Formula  Space group  System  Method  Remark  VBM depth below vacuum [eV]
Tl<sub>2</sub>PO<sub>3</sub>  Pbca, orthorhombic  (010) facet  ML-r2SCAN meta-GGA  -  5.38
C6H8N2O2S  P-1  (1-21) surface  ML-r2SCAN meta-GGA  -  5.67
KGaTe<sub>2</sub>  I4/mcm, tetragonal  (110) facet  ML-r2SCAN+rVV10  -  3.34
Fe<sub>2</sub>TiO<sub>5</sub>  P-1, triclinic  (01-1) facet  ML-r2SCAN meta-GGA  -  6.23
GaCrSe<sub>3</sub>  Pnma, orthorhombic  (001) facet  ML-r2SCAN+rVV10  -  5.73
Ti2CrMnIr2Al2  P-4m2  (112) surface  ML-r2SCAN meta-GGA  -  4.58
Sr<sub>3</sub>Al<sub>2</sub>S<sub>4</sub>  C2/c, monoclinic  (33-1) facet  ML-r2SCAN+rVV10  -  3.38
Pa2SnTe6  P-1  (001) surface  ML-r2SCAN meta-GGA  -  5.11
Mg<sub>2</sub>Ga<sub>3</sub>As<sub>3</sub>Se<sub>3</sub>S<sub>2</sub>  P2<sub>1</sub>/m, monoclinic  (012) facet  ML-r2SCAN meta-GGA  -  5.32
K<sub>2</sub>PbUSe<sub>4</sub>  P2/m, monoclinic  (111) facet  ML-r2SCAN+rVV10  -  4.00
NiO  F-43m  (100) surface  ML-r2SCAN+U  -  5.49
KGaOSe  Cc, monoclinic  (010) facet  ML-r2SCAN+rVV10  -  5.00
Sr3Ti2O7  Cmc21  (100) surface  ML-r2SCAN+rVV10  -  4.13
Mg6IrO8  Fm-3m  (100) surface  ML-r2SCAN meta-GGA  -  4.04
Cs<sub>2</sub>KBiCl<sub>6</sub>  P2<sub>1</sub>/c, monoclinic  (100) facet  ML-r2SCAN+D4  -  6.45
GeC  R3m, rhombohedral  (11-20) facet  ML-r2SCAN meta-GGA  -  5.49
TlCuFe2Se2S2  I-4m2  (001) surface  ML-r2SCAN meta-GGA  -  4.33
LiPa<sub>3</sub>O<sub>8</sub>  R-3m, rhombohedral  (0001) facet  ML-r2SCAN+rVV10  -  6.22
Li<sub>2</sub>RuO<sub>3</sub>  C2/m, monoclinic  (10-1) facet  ML-r2SCAN meta-GGA  -  4.15
kanonaite (MnAlSiO<sub>5</sub>)  -  (010) facet  ML-r2SCAN meta-GGA  -  7.54
Tb<sub>2</sub>TiO<sub>5</sub>  P2<sub>1</sub>/c, monoclinic  (100) facet  ML-r2SCAN meta-GGA  4f levels left out  6.10
RaSiN<sub>2</sub>  Cmce, orthorhombic  (201) facet  ML-r2SCAN meta-GGA  -  2.75
MnCr<sub>6</sub>HgO<sub>12</sub>  R3m, rhombohedral  (01-18) facet  ML-r2SCAN meta-GGA  -  4.86
CaLaYTe<sub>4</sub>  P2/m, monoclinic  (100) facet  ML-r2SCAN+rVV10  -  5.23